Machine-learning estimates for materials that may not exist (not simulated directly).

| compound | space group | system | method | remark | result |
|---|---|---|---|---|---|
| AgPt2S3 | P-3m1, No. 164 | - | ML-r2SCAN+rVV10 | - | Tr(κL)/3 of the isotopically pure material at 300 K (BTE, r2SCAN functional) 2.4 W m-1 K-1 |
| hexagonal Zr3Al3C5(0001) with a cubic YSe(100) overlayer | - | - | ML-r2SCAN+rVV10 | this method failed a lab check | ideal work of separation (W_sep) 1.5 J/m² |
| Sr3ZrSe5 | C2/c, No. 15 | - | ML-r2SCAN and r2SCAN+rVV10 | - | static dielectric constant 21 |
| a-Ga0.58Y0.42OxNy (N/(N+O) = 0.2) | - | - | ML-r2SCAN | a learned potential made the glass | predicted band gap Eg including band-tail states 2.9 eV |
| C16H16N2O | P-1, No. 2 | - | ML-r2SCAN | - | modulus of rigidity (G) 4.9 GPa |
| Ca3Ag4S2 | Pmc2_1, No. 26 | - | ML-r2SCAN | - | bulk modulus 55 GPa |
| platinum containing dissolved oxygen at 900 kelvin | - | - | ML-r2SCAN | - | grain-boundary segregation free energy ΔG_seg -0.5 eV |
| HgCdS2 | P-4m2, No. 115 | interstitial S | ML-r2SCAN with HSE06 band edges | further charges may be stable | (+1/0) CTL above the VBM 0.6 eV |